Calculated results with some random noise added

monoclinic InGaZnO4 (P2/m), nearest-neighbor H_i–Vac_Zn pair, ordered alloy phase | approximate HSE (remark: the host may rearrange around v_Zn–H_i(+2); a lower state of v_Zn–H_i(+2) may be missing; the host may rearrange around v_Zn(+1); a lower state of v_Zn(+1) may be missing) | complex binding energy for (Vac_Zn–H_i)^+2 formed from Vac_Zn^+1 + H_i^+1 (positive = bound): 1.07 eV
CuAu-I ordered InGaAs2 (P-4m2), Si on Ga's site next to a vacancy of As, an ordered alloy | approximate HSE | complex binding energy for Fermi energy at the valence band edge (positive = bound): -0.81 eV
zinc-blende InP (F-43m), N on P's site next to P on In's site | approximate HSE | complex binding energy for Fermi energy at the conduction band edge (positive = bound): 0.8 eV
GaN, nearest-neighbor H_i–P_N pair | approximate HSE | complex binding energy for (P_N–H_i)^+1 formed from P_N^0 + H_i^+1 (positive = bound): -0.36 eV
rutile GeO2 (P4_2/mnm), nearest-neighbor Vac_O–Ga_Ge pair | approximate HSE | complex binding energy for Fermi energy at the valence band edge (positive = bound): 0.77 eV
monoclinic ZrO2, nearest-neighbor Sc_Zr–N_O pair | approximate HSE (remark: N_O–Sc_Zr(+4) may not be converged) | complex binding energy for (N_O–Sc_Zr)^+4 formed from N_O^+5 + Sc_Zr^-1 (positive = bound): 1.81 eV
c-BAs, nearest-neighbor Vac_B–Be_B pair | approximate HSE | (-1/-2) level relative to the valence band maximum: 1.37 eV
GaAs, migration of the Te_As–Vac_As pair, q = +2 | approximate HSE (remark: The guest and the vacancy have formal charges of one sign, so they may repel, and be kept together only by the definition; The lowest form's or the saddle's largest moves, in the smaller cell and then in HSE06, add up to over 0.8 Å, so HSE06's value is less sure) | barrier to long-range migration in three dimensions: 2.68 eV
diamond cubic Si (Fd-3m), As on Si's site next to As on Si's site | approximate HSE | (+2/+1) level relative to the valence band maximum: 0.6 eV
GaSb, nearest-neighbor Vac_Ga–Si_Sb pair | approximate HSE (remark: Si_Sb–v_Ga can rearrange into a lower defect) | complex binding energy for (Si_Sb–Vac_Ga)^-2 formed from Si_Sb^-1 + Vac_Ga^-1 (positive = bound): -0.47 eV
wurtzite AlN (P63mc), interstitial N next to interstitial N | approximate HSE | complex binding energy for neutral defects (positive = bound): 1.76 eV
beta-Si3N4, nearest-neighbor O_i–O_i pair | approximate HSE (remark: O_i–O_i can rearrange into a lower defect) | complex binding energy for neutral defects (positive = bound): 1.42 eV
monoclinic ordered Hf0.5Zr0.5O2 (Pc), nearest-neighbor N_O–F_O pair, ordered alloy phase | approximate HSE | complex binding energy for (F_O–N_O)^0 formed from F_O^+1 + N_O^-1 (positive = bound): -0.12 eV
monoclinic Ga2O3 (C2/m), migration of the Cl_O–Vac_O pair, β-phase, q = +1 | approximate r²SCAN | E_m along [0 1 0]: 3.72 eV
cuprite (Cu2O), nearest-neighbor Vac_Cu–Cl_O pair | approximate HSE | (0/-1) level relative to the valence band maximum: 2.58 eV
cubic Sc2O3, nearest-neighbor Vac_O–Si_Sc pair | approximate HSE | (+2/+1) level relative to the valence band maximum: 3.51 eV
monoclinic HfO2 (P21/c), Al on Hf's site next to interstitial H | approximate HSE | (+1/0) level's depth below the conduction band minimum: 4.89 eV
A-La2O3, nearest-neighbor Si_La–N_O pair | approximate HSE (remark: N_O–Si_La(+6) may not be converged; N_O–Si_La(+5) may not be converged) | (+6/+5) level's depth below the conduction band minimum: 4.27 eV
rhombohedral LiTaO3 (R3c), P hopping between interstitial positions, rhombohedral, q = +5 | approximate HSE (remark: In r2SCAN a form with the displaced host atom further from the guest, or the host further rearranged, lies up to 1.1 eV below the lowest compact form; The lowest form's or the saddle's largest moves, in the smaller cell and then in HSE06, add up to over 0.8 Å, so HSE06's value is less sure) | barrier to long-range migration in three dimensions: 2.09 eV
2H-WSe2 (P63/mmc), vacancy of W next to interstitial H | approximate HSE (remark: at or just beyond a band edge in HSE06) | (-2/-3) level relative to the valence band maximum: 1.65 eV
α-BeO, nearest-neighbor B_Be–B_Be pair | approximate HSE | (+2/0) level's depth below the conduction band minimum: 3.63 eV
GaP, Ca hopping between interstitial positions, q = +2 | approximate r²SCAN | barrier to long-range migration in three dimensions: 1.56 eV
AlAs, nearest-neighbor C_As–C_As pair | approximate HSE (remark: at or just beyond a band edge in HSE06) | (-1/-2) level relative to the valence band maximum: 0.34 eV
cubic Y2O3 (Ia-3), Si on Y's site next to a vacancy of Y | approximate HSE (remark: the host may rearrange around Si_Y–v_Y(+1)) | (+1/-2) level relative to the valence band maximum: 2.2 eV